Values estimated by a neural network for known or invented materials (not calculations).

an ML model of the study of adsorption in HSE06+D4 (starting from r2SCAN's structures) gives YSn2(0001) surface in P-3m1 a sulfur adsorption energy E_ads at the HSE06-D4 level of -0.8 eV.

ML-r²SCAN predicts that the (112) surface of CrCoIr3 in P-1 has a r2SCAN-calculated hydrogen adsorption energy ΔE_H of -0.7 eV.

ML-RPBE predicts that Pd2Cu10AgZr11(001) surface in P4/mmm has a RPBE adsorption energy of S of -2.3 eV.

ML-RPBE gives Cu2AgP6(011) surface in P21/c a RPBE adsorption energy of H of -0.2 eV.

an ML model of the study of adsorption in HSE06+D4 (starting from r2SCAN's structures) gives Ca9La9In7Rh(210) surface in Pnma a hydrogen adsorption energy E_ads at the HSE06-D4 level of -1.1 eV.

ML-RPBE predicts that S2ZrSn(110) surface in Fm-3m has a RPBE adsorption energy of N of 0.3 eV.

an ML model of the study of adsorption in HSE06 (starting from r2SCAN's structures) gives Ga2Si2O7(001) surface in P21/c an adsorption energy E_ads of CO calculated with the HSE06 hybrid functional of -0.6 eV.

ML-RPBE gives MgGa2Ge(112) surface in P4/mmm a RPBE adsorption energy of H of 0.3 eV.

ML-r²SCAN gives TiRuSi(100) surface in Pnma a r2SCAN-calculated oxygen adsorption energy ΔE_O of -2.1 eV.

ML-RPBE gives Fe3GeSb2(010) surface in Cmmm a RPBE adsorption energy of N of 0.6 eV.

ML-RPBE predicts that the (001) surface of CrHfTiO7 in C2 has a RPBE adsorption energy of C of 4.1 eV.

ML-RPBE predicts that BeCuSeS(11-20) surface in R3m has a ΔE_ads(OH) at the RPBE level of 0.1 eV.

ML-r²SCAN gives YZr8Sc7Cu8Pd8(11-1) surface in C2/m a r2SCAN-calculated oxygen adsorption energy ΔE_O of -3.3 eV.

ML-RPBE gives Rh2BiGa(210) surface in Fm-3m a RPBE adsorption energy of H of -0.1 eV.

an ML model of the study of adsorption in HSE06 (starting from r2SCAN's structures) predicts that CuTiSe2(20-3) surface in P21/m has a DFT-HSE06 adsorption energy of atomic hydrogen of 0.4 eV.

ML-RPBE predicts that SbTi4S8(0001) surface in P3m1 has a RPBE adsorption energy of H of 0.2 eV.

ML-RPBE gives HfZr6Zn2(-112) surface in P-1 a RPBE adsorption energy of N of -3.0 eV.

ML-RPBE gives YAgS2(111) surface in P21/c a ΔE_ads(CO) at the RPBE level of -0.3 eV.

an ML model of the study of adsorption in HSE06+D4 (starting from r2SCAN's structures) gives the (102) surface of Fe3Ni in P4/mmm an oxygen adsorption energy E_ads at the HSE06-D4 level of -1.1 eV.

ML-BEEF-vdW, on RPBE's structures predicts that Nd4Lu3O10(001) surface in I4/mmm has an adsorption energy ΔE_H calculated with the BEEF-vdW functional of -0.6 eV.

ML-RPBE predicts that FeP2O6(100) surface in P42/mnm has a RPBE adsorption energy of N of 2.0 eV.

ML-RPBE gives Lu2IrIn3(01-11) surface in P-3m1 a RPBE adsorption energy of Cl of -2.1 eV.

ML-r²SCAN predicts that Mg4GaAs3Te(110) surface in Cmmm has a r2SCAN-calculated oxygen adsorption energy ΔE_O of -0.2 eV.

ML-RPBE predicts that the (213) surface of Eu5Ge3 in I4/mcm has a RPBE adsorption energy of S of -2.7 eV.

ML-r²SCAN gives Li3AmAs2(11-21) surface in P-3m1 a r2SCAN-calculated fluorine adsorption energy ΔE_F of -1.8 eV.

an ML model of the study of adsorption in HSE06 (starting from r2SCAN's structures) gives the (011) surface of Sc4RhAg3 in Pmm2 a DFT-HSE06 adsorption energy of atomic fluorine of -2.8 eV.

an ML model of the study of adsorption in HSE06+D4 (starting from r2SCAN+rVV10's structures) gives the (112) surface of Rh3GaAl2 in P4/mmm a sulfur adsorption energy E_ads at the HSE06-D4 level of -1.7 eV.

ML-r²SCAN gives the (31-1) surface of Ti2Nb2N3 in C2/m a r2SCAN-calculated fluorine adsorption energy ΔE_F of -2.1 eV.

ML-r²SCAN predicts that the (01-13) surface of TlAg2Sb2 in P-3m1 has a r2SCAN-calculated adsorption energy E_ads for COOH of -0.2 eV.

ML-BEEF-vdW, on RPBE's structures gives In3WO7(010) surface in Cmcm an adsorption energy ΔE_H calculated with the BEEF-vdW functional of -0.1 eV.

ML-RPBE gives FeCoB(001) surface in Pnma a ΔE_ads(OH) at the RPBE level of -0.5 eV.

an ML model of the study of adsorption in HSE06 (starting from r2SCAN's structures) gives the (010) surface of Sc4AuCSb in Cmcm a DFT-HSE06 adsorption energy of atomic hydrogen of -0.2 eV.